A fitted model's guesses (not simulated directly):

Cs1 F6 Na1 Pb1 (P312), antisite Pb on the F sublattice by ML-DFT-HSE06 (remark: further charges may be stable) => (0/-) charge transition level above the VBM 4.91 eV